Learned estimates of DFT results for materials that may not exist (not first-principles results):

Crystal, Symmetry, System, Method, Remark, Result
Al18Cu6Ni2P6Pt, Pnma, -, ML-r²SCAN, -, estimated E_g 0.00 eV
Zr9Se2 (zirconium selenide), Pbam, (010) face, ML-r²SCAN, -, H adsorption energy (r2SCAN) -1.31 eV
C, P63/mmc, dilute Ir solute, ML-r2SCAN+rVV10, -, solution energy relative to the elemental solute 5.61 eV
BaMg2N2 (barium magnesium nitride), Pnma, (001) face, ML-RPBE, -, RPBE adsorption energy of H -0.65 eV
ScCu3S3 (scandium copper sulfide), P-31m, -, ML-r²SCAN, -, heat of formation -0.93 eV atom⁻¹
Ca4SiP4, P-43n, "interstitial P, in the growth that favours it most", ML-r2SCAN with HSE06 band edges, further charges may be stable, formation energy for E_F in the middle of the band gap 1.92 eV
Ca2NbN3 (calcium niobium nitride), P2/m, V_{N} defect, ML-HSE, further charges may be stable, (+/0) donor level above the valence band 1.88 eV
amorphous Sn68Ti20Si12 oxide, -, -, ML-r2SCAN+rVV10, a learned potential made the glass, density 5.59 g/cm3
Cs2BaI4 (cesium barium iodide), I-42d, V_{I} defect, ML-r2SCAN with HSE06 band edges, further charges may be stable, (+/0) donor level above the valence band 3.41 eV
"cubic LiF(100) contacted by hexagonal WN(10-10), lattice match 2", -, -, ML-r2SCAN+rVV10 with HSE06 band edges, this method failed a lab check, Schottky barrier to the conduction band 5.58 eV
Tl3Na(O2)4, I-42m, -, ML-r²SCAN, -, estimated E_g 0.28 eV
ZnGa5As6 (zinc gallium arsenide), P31m, (10-10) face, ML-r²SCAN, -, WF 5.21 eV
Ac2TaBi3O12 (actinium tantalum bismuth oxide), C2/m, -, ML-r²SCAN, without LO-TO splitting, maximum zone-center phonon frequency (no LO-TO splitting) 700 cm⁻¹
"junction between InGaAs (In fraction 0.9375) and In0.25Ga0.75As0.8125Sb0.1875, (001) orientation, at the in-plane lattice constant of AlAs0.25Sb0.75", -, -, ML-HSE06 + SOC, this method failed a lab check, valence band offset (In0.9375Ga0.0625As relative to In0.25Ga0.75As0.8125Sb0.1875) -0.29 eV
Ag5VS4F2, Amm2, -, ML-r²SCAN, without LO-TO splitting, maximum zone-center phonon frequency (no LO-TO splitting) 458 cm⁻¹
Sc7V2N11 (scandium vanadium nitride), P4/mmm, (110) face, ML-r2SCAN+rVV10, -, E_surf 1.24 J m⁻²